Neural-network predictions (not calculations):

Li$_{5}$Be$_{2}$Mo$_{8}$Si$_{14}$N$_{32}$ [P$\bar{3}$m1] | ML-r²SCAN+rVV10 | formation energy -1.18 eV atom⁻¹
Na$_{3}$Tl$_{2}$RuO$_{6}$ [C2/m] | ML-r²SCAN, from the Fermi surface | average plasma frequency ω$_{p}$ 1.15 eV
W(110) on top of Sc$_{2}$O$_{3}$(110) | ML-r²SCAN+rVV10 (remark: this method failed a lab check) | reversible work per unit area to separate the interface into two free surfaces 1.68 J/m²
ZnSe–Al$_{0.125}$Ga$_{0.875}$As$_{0.8125}$P$_{0.1875}$ heterointerface (substrate: GaSb(001)) | ML-HSE06+SOC (remark: this method failed a lab check) | barrier height for holes going from ZnSe to Al$_{0.125}$Ga$_{0.875}$As$_{0.8125}$P$_{0.1875}$ -0.76 eV